Machine-learning estimates for real and hypothetical materials:

formula; symmetry; case; theory; ionization energy [eV]
Be2BPN4 (10-1) surface; Pc; -; ML-r2SCAN; 6.2
Sr3MoO6; P21/c; (112) surface; ML-r2SCAN; 5.2
Dion–Jacobson phase Nb3Sr2CsO10 (001) surface; -; -; ML-r2SCAN; 4.3
Eu3GdP4O16 (110) surface; Cm; -; ML-r2SCAN; 7.0